# Properties predicted by machine learning

Calculations on C2H2O6 (P21/c) with ML-r2SCAN+rVV10 shifted to the HSE06 gap yield a refractive index at 589 nm of 1.60. With ML-r2SCAN shifted to the HSE06 gap, we obtain for the strontium iron nitride Sr<sub>2</sub>FeN<sub>2</sub> (#12) a refractive index at 589 nm of 3.08.